All results below come from a machine-learned surrogate that estimates what the named method would give; none is a calculation or measurement. Some random noise has been added.

Next is SiGe, ordered as zinc blende (the real alloy is random) with Ba on the Ge sublattice sitting right next to the Ga-on-Ge substitution, where estimated HSE06 puts the complex binding energy (sum of the two neutral formation energies minus that of the neutral pair) at 0.6 eV.
The estimated r2SCAN+rVV10 result for the work of adhesion (energy per area to part the interface into relaxed surfaces, leaving the impurity where the energy is lower) of a layer of Pd(111) on a substrate of ZnO(10-10) (wurtzite structure) with 9.9e14 atoms/cm² of H sandwiched between them (remark: this method failed a lab check: a work of adhesion's change between two substrates) is 1.5 J/m2.
The best-site segregation energy that estimated r2SCAN assigns to B on the Si sublattice at the interface that Si(110) forms with Rh2Sb (relaxed from COD 7222905) (remark: an idealized interface) is -0.7 eV.
The estimated r2SCAN result for the relaxed work of separation (cost per unit area of detaching the film, with the impurity on the more favourable face) of Pd(111)/NbN(001) (rock salt structure) with 7.2e14 atoms/cm² of O between film and substrate (remark: not checked against measurements) is 0.9 J/m2.
For the pair binding energy of the Sr_Ge substitutional defect immediately neighbouring vanadium on a host lattice site in germanium (remark: all defects neutral), estimated HSE06 yields about 2.5 eV.
Entry for a complex of Ag on the B sublattice and one vanadium atom in an interstitial position at nearest-neighbour separation in BN (F-43m): estimated HSE06 binding energy (separated minus paired, all defects neutral) = 5.2 eV.
Going by estimated HSE06, the pair binding energy (neutral charge states, negative if unbound) for Te on the O sublattice as a nearest neighbour of the Ti_Si substitutional defect in zircon, ZrSiO4 should be about 1.37 eV.
With the estimated r2SCAN functional, the minimum segregation energy (interface minus semiconductor interior, at the most favourable site) for interstitial Li at an interface site in the Ni3Ge/Si(110) stack (remark: an idealized interface) works out to -0.83 eV.
With the estimated HSE06 functional, the neutral-state binding energy for W on a host lattice site immediately neighbouring a vacant C site in diamond works out to 8.2 eV.
Next is a vacancy with three Al on neighbouring lattice sites in Si (Fd-3m) (remark: all defects neutral), where estimated HSE06 puts the total cluster binding energy at 3.3 eV.
The pair binding strength (energy by which the neutral pair lies below its separate neutral constituents) obtained with estimated HSE06 for the Se_Si substitutional defect as a nearest neighbour of an interstitial Mo atom in Si is about 0.5 eV.
The table lists the estimated HSE06 defect binding energy (pair and separate parts all uncharged, positive means bound) for the 1NN complex of substitutional Ta with the Mg_Si substitutional defect in silicon as 2.4 eV.
The estimated r2SCAN best-site segregation energy (interface minus semiconductor interior) for Al at a site normally held by Si at an interface site in the PtIn2 (relaxed from COD 9009697)/Si(111) stack (remark: an idealized interface) is about -1.3 eV.
Result for a single Ti interstitial located at the SiGe(001)/ErPt3 boundary (remark: an idealized interface), estimated r2SCAN level, interface segregation energy (lowest-energy interface site minus semiconductor bulk site): -2.34 eV.
